# Machine-learning estimates for real and hypothetical materials (not first-principles results)

ML-r²SCAN with hybrid band edges run on amorphous Tb2Ge2O7 in contact with Si (remark: a learned potential made the glass; this method failed a lab check; 4f levels left out) finished: conduction band offset (CBO, the insulator minus the semiconductor) = 1.1 eV
ML-r²SCAN with HSE06's shift run on amorphous Ti47Zr33Ba20 oxide (remark: a learned potential made the glass; this method failed a lab check) finished: predicted optical gap E_opt from Tauc extrapolation = 4.4 eV